Estimates, from a fitted model

Table. ML-estimated heat of formation [eV/atom].
LaSb3 | -0.75
AuBr9Mg3 | -1.28
La0.9Lu0.1Cl3 | -2.77
Ge3Se | -0.14
GaCu2Te2 | -0.27
In9Pd13 | -0.60
TlKF4 | -2.31
BiErAs2 | -0.72
Ni2GaAs (Fm-3m, #225) | -0.39
NbAlSe2Br3Cl | -1.13
Br5LiRbTb | -2.07
YAs2 | -1.05
ZnGe | 0.01
La3ReO7 | -3.20
Sn3Mg3Gd2O12 | -2.78
Mn2Cd3 (Fdd2) | 0.02
MoI6 | -0.17
Y2SmN3 | -1.90
Ni11Ge8 | -0.31
In3PrSe6 | -1.04
Ag3GaO3 | -0.86
Tb5Se3 | -1.56
SrGeF6 | -3.33
CaMn2 | 0.02